Estimates for ideal, clean interfaces

Formula, Method, Remark, Interfacial work of separation [J m⁻²]
Zr(0001) on BeAl2O4(100) (olivine structure), ML-predicted r²SCAN+rVV10, this method failed a lab check: a work of adhesion's change between two substrates, 2.29
Pnma Ca2Sn(001) on P63mc GaN(10-10), ML-predicted r²SCAN+rVV10, -, 1.45
P4/mmm Sr2Nb5O9(001) on Fd-3m LuRh2(100), ML-predicted r²SCAN+rVV10, -, 2.18
Pm-3m YAg (110) on a P63mc GaN (11-20) substrate, ML-predicted r²SCAN+rVV10, this method failed a lab check: work of separation, 2.12
Ia-3 Dy2O3 (110) on a P42/nmc ZrO2 (001) substrate, ML-predicted r²SCAN+rVV10, -, 1.65
Fd-3m LaMg2 (111) on a P213 CoSi (111) substrate, ML-predicted r²SCAN+rVV10, -, 3.74
Pmmn CuTe (001) on a Pm-3m PdCu3 (111) substrate, ML-predicted r²SCAN+rVV10, -, 1.21
P4/mbm Nb3Si2(100) on Fd-3m HfMo2(100), ML-predicted r²SCAN+rVV10, -, 4.79
Pm-3m PrB6 (111) on a P6/mmm BaAg5 (0001) substrate, ML-predicted r²SCAN+rVV10, -, 1.62
Pm-3m PrMg (111) on a P6222 NbSi2 (0001) substrate, ML-predicted r²SCAN+rVV10, -, 2.62
P63/mmc MnAs(10-10) on Fm-3m Th(111), ML-predicted r²SCAN+rVV10, -, 2.53
Pm-3m TiIr3(100) on Fd-3m MgAl2O4(100), ML-predicted r²SCAN+rVV10, this method failed a lab check: work of separation, 3.11